Values estimated by a neural network for possibly hypothetical materials:

ML-DD-RSH-CAM gives Te vacancy in SrTe (space group Fm-3m) (remark: further charges may be stable) a transition level ε(0/1+) measured from the VBM of 2.39 eV.

ML-DFT-r2SCAN gives a (100) slab of tetragonal Te4 V1 (space group P4/mcc, No. 124) a meta-GGA (r2SCAN) adsorption energy for *C of 4.68 eV.

ML-r2SCAN+rVV10 with HSE06 band edges predicts that cubic sodium bromide (110)/hexagonal lead iodide (0001) has a valence-band edge of NaBr above that of PbI2 of -0.40 eV.

ML-r2SCAN+rVV10 with HSE06 band edges gives the hexagonal magnesium(0001)/post-perovskite CaPtO3(010) interface (remark: this method failed a lab check) an electron barrier height of 0.77 eV.